Rough figures, taken from calculations and perturbed at random

wurtzite GaN (P63mc), C atom occupying a N site paired with substitutional Si on the Ga sublattice
functional: approximate HSE06
complex binding energy for total charge 0: 1.29 eV